Predictions of a model fitted to DFT for known or invented materials (not calculations)

[ML-r²SCAN+rVV10 with HSE06 band edges] monolayer GaS on CoSi2(110) (remark: this method failed a lab check): electron barrier height = 0.76 eV
[ML-r²SCAN+rVV10 with HSE06 band edges] ML ZrS3/Ag(100) (remark: this method failed a lab check): electron barrier height = 0.09 eV
[ML-r²SCAN+rVV10 with HSE06 band edges] ML WSi2N4/NbC(100) (remark: this method failed a lab check): electron barrier height = 0.48 eV
[ML-r²SCAN+rVV10 with HSE06 band edges] monolayer HfS2 on Al(100) (remark: this method failed a lab check): electron barrier height = 0.31 eV
[ML-r²SCAN+rVV10 with HSE06 band edges] ML phosphorene/NbN(100) (remark: this method failed a lab check): electron barrier height = 0.16 eV
[ML-r²SCAN+rVV10 with HSE06 band edges] monolayer α-In2Se3 (tetrahedral In down) on Sc(10-10) (remark: this method failed a lab check): electron barrier height = 0.40 eV
[ML-r²SCAN+rVV10 with HSE06 band edges] monolayer Bi2Se3 on NiAl(110) (remark: this method failed a lab check): electron barrier height = -0.71 eV
[ML-r²SCAN+rVV10 with HSE06 band edges] ML WSe2/NiTe2 (remark: this method failed a lab check): electron barrier height = 1.06 eV
[ML-r²SCAN+rVV10 with HSE06 band edges] ML GeS/Sn(101) (remark: this method failed a lab check): electron barrier height = 1.02 eV
[ML-r²SCAN+rVV10 with HSE06 band edges] ML InSe/Rh(100) (remark: this method failed a lab check): electron barrier height = 0.70 eV
[ML-r²SCAN+rVV10 with HSE06 band edges] ML Sb2Te3/Ta(110) (remark: this method failed a lab check): electron barrier height = -0.10 eV
[ML-r²SCAN+rVV10 with HSE06 band edges] ML WSSe (Se side down)/NiAl(110) (remark: this method failed a lab check): electron barrier height = 1.08 eV
[ML-r²SCAN+rVV10 with HSE06 band edges] monolayer SnS on TaN(110) (remark: this method failed a lab check): electron barrier height = 1.06 eV
[ML-r²SCAN+rVV10 with HSE06 band edges] monolayer phosphorene on Hf(0001) (remark: this method failed a lab check): electron barrier height = 0.79 eV
[ML-r²SCAN+rVV10 with HSE06 band edges] monolayer ZrSe2 on Cu3Au(111) (remark: this method failed a lab check): electron barrier height = 0.23 eV
[ML-r²SCAN+rVV10 with HSE06 band edges] monolayer SnSe2 on Ir(110) (remark: this method failed a lab check): electron barrier height = 0.27 eV